Surrogate-model predictions

- rutile SnO2, Br at an O site paired with a Ti_Sn substitution: ML-estimated HSE06 binding energy at E_F = the valence band's top 0.4 eV
- α-quartz GeO2 in P3121, Si on Ge's site next to interstitial Be: ML-predicted HSE06 neutral complex dissociation energy 0.27 eV
- 4H-SiC in P63mc, Be_Si-N_i pair: ML-HSE06 binding energy (positive if they attract) (Fermi level at mid-gap) 1.96 eV
- rutile TiO2, first-neighbour pair formed by an extra N atom between lattice sites and the Fe-on-Ti substitution: ML-estimated HSE06 binding energy (Fermi level at mid-gap) 0.33 eV
- zinc-blende BAs, S on As's site next to interstitial K: surrogate HSE06 charge-neutral pair binding energy 1.06 eV
- ZB GaAs, Ga on As's site next to interstitial Ni: ML-predicted HSE06 binding energy for Ga_As(-1) + Ni_i(0) → Ga_As–Ni_i(-1) 0.73 eV
- c-Si, nearest-neighbor pair of substitutional Al on the Si sublattice and Ag on the Si site: estimated HSE06 energy released by the reaction Ag_Si(0) + Al_Si(-1) → Ag_Si–Al_Si(-1) 0.75 eV
- zinc-blende AlAs, V_Al defect with the Cr interstitial as its nearest neighbour: estimated HSE06 complex binding energy with E_F at mid-gap 2.45 eV
- crystalline InGaZnO4, with Ga and Zn ordered in rows, substitutional Ag on the In site and P on the In sublattice side by side: surrogate HSE06 energy gain upon Ag_In(-2) + P_In(+2) → Ag_In–P_In(0) 1.64 eV
- HfZrO4 in Pc, B on Zr's site next to Sc on Hf's site, an ordered alloy: surrogate HSE06 pair binding energy (B_Zr(0) + Sc_Hf(0) → B_Zr–Sc_Hf(0)) 1.12 eV
- β-Ga2O3, C in place of one O atom paired with Ge in place of one Ga atom: ML-predicted HSE06 association energy for C_O(0) + Ge_Ga(+1) → C_O–Ge_Ga(+1) 0.35 eV
- zinc-blende InP in F-43m, Ga_In-Li_i pair: ML-HSE06 binding energy (positive if they attract) (between neutral defects) 0.01 eV
- monoclinic ZrO2, substitutional Ba on the Zr site adjacent to one I atom in place of a host O atom: ML-HSE06 binding energy (positive if they attract) (between neutral defects) 4.23 eV
- monoclinic HfO2 in P21/c, Se on O's site next to interstitial vanadium (V, which isn't a vacancy): ML-HSE06 association energy ((Se_O-vanadium_i)⁺⁷ formed from Se_O⁺⁴ + vanadium_i⁺³, positive = bound) -1.92 eV
- zinc-blende SiGe, Pt at a site normally held by Si and As on the Ge sublattice side by side, an ordered alloy: surrogate HSE06 binding energy, neutral complex from neutral partners 1.25 eV
- zircon-type HfSiO4, first-neighbour pair formed by Ag at a site normally held by Hf and an interstitial Fe atom: surrogate HSE06 neutral complex dissociation energy 7.81 eV
- cubic Y2O3, W on Y's site next to interstitial Co: ML-HSE06 complex binding energy for total charge +3 0.01 eV
- bulk 2H-WSe2, extra, interstitial Fe atom beside P in place of one Se atom: surrogate HSE06 binding energy (positive if they attract) (P_Se(-1) + Fe_i(+2) → P_Se–Fe_i(+1)) 1.17 eV
- zinc-blende ZnS in F-43m, F_i defect adjacent to Hf substituting for Zn: ML-estimated HSE06 fixed-charge binding energy (q = -1) 0.48 eV
- wurtzite GaN in P63mc, interstitial N atom adjacent to one Na atom in place of a host Ga atom: ML-predicted HSE06 binding energy (attraction positive) for Na_Ga(0) + N_i(+2) → Na_Ga–N_i(+2) 2.95 eV
- sapphire (Al2O3), Se on O's site next to a vacancy of Al: estimated HSE06 binding energy (positive if they attract) (Fermi level at the conduction band's bottom) 1.17 eV
- rhombohedral LaAlO3, Cd on La's site next to interstitial Li: ML-predicted HSE06 energy gain upon Cd_La(0) + Li_i(+1) → Cd_La–Li_i(+1) 0.45 eV
- fluorite CeO2, Li_Ce substitution beside Li at a Ce site: surrogate HSE06 complex binding energy for total charge -1 1.37 eV
- zinc-blende ZnSe in F-43m, one Co atom in an interstitial position and Cl at a site normally held by Se side by side: ML-predicted HSE06 binding energy (positive if they attract) (Cl_Se(+1) + Co_i(+1) → Cl_Se–Co_i(+2)) -0.29 eV
- diamond-cubic Ge in Fd-3m, one O atom in an interstitial position with the Co interstitial as its nearest neighbour: estimated HSE06 binding energy for Co_i(+1) + O_i(0) → Co_i–O_i(+1) 0.35 eV
- cubic diamond (C), S_C-Be_i pair: ML-HSE06 energy released by the reaction S_C(-1) + Be_i(0) → S_C–Be_i(-1) 2.08 eV
- zinc-blende GaSb in F-43m, indium in place of one gallium atom paired with a Sn_Ga substitution: ML-HSE06 binding energy (positive if they attract) (between neutral defects) -0.02 eV
- alpha-quartz SiO2 in P3221, Al substituting for Si directly beside a single O interstitial: ML-estimated HSE06 binding energy with the Fermi level at mid-gap 0.21 eV
- bulk 2H-WS2, 1NN complex of Hf on the W sublattice with an extra Fe atom between lattice sites: estimated HSE06 binding energy for E_F pinned at mid-gap 1.56 eV
- cubic In2O3, Fe_In-La_In pair: estimated HSE06 binding energy with pair and constituents neutral 0.18 eV
- α-SnO in P4/nmm, Be on the Sn site paired with Zn in place of one Sn atom: ML-HSE06 binding energy (positive if they attract) (between neutral defects) 0.29 eV
- zircon, ZrSiO4, N on O's site next to Ta on Si's site: estimated HSE06 binding energy for N_O(-1) + Ta_Si(0) → N_O–Ta_Si(-1) 0.29 eV